Rough figures, taken from calculations and perturbed at random.

The conduction band offset E$_{c}$(second layer) − E$_{c}$(first layer) obtained with approximate HSE06 with spin–orbit coupling for the ZnCdS (31.25% Zn)/Hg$_{0.25}$Zn$_{0.75}$S$_{0.8125}$Se$_{0.1875}$ interface on a (001) GaAs substrate is -0.05 eV.
Approximate r2SCAN activation energy for diffusion for diffusion of W-site Ti via W vacancies in bcc W (Im$\bar{3}$m): 5.6 eV.
Entry for B interstitial migration in β-Si$_{3}$N$_{4}$ (P6$_{3}$/m, charge state +1): approximate HSE06 migration barrier E$_{m}$ in the [0 0 1] direction = 1.13 eV.
System: F$\bar{4}$3m InAs(100) with a Fd$\bar{3}$m ZnFe$_{2}$O$_{4}$(100) overlayer; functional: approximate r2SCAN+rVV10 with HSE06 band edges; valence band offset E$_{v}$(film) − E$_{v}$(substrate): -1.59 eV.
With approximate HSE06, the binding energy for p-type limit, E$_{F}$ = E$_{v}$ (energy released on pairing) for antisite As on the B sublattice complexed with antisite As on the B sublattice (AsB–AsB) in cubic BAs (F$\bar{4}$3m) is about -1.62 eV.
If you need the lowest obtained energy ΔE$_{min}$ at 3.61 Å defect spacing and charge 0, measured from the closest-pair configuration for Sb replacing Sn complexed with N replacing O (SbSn–NO) in rutile SnO$_{2}$ (P4$_{2}$/mnm), approximate r2SCAN gives about 0.37 eV.
The approximate r2SCAN value of the ΔG$_{seg}$ (bulk → GB) for Hg dissolved in Al at 500 K is about -0.55 eV.
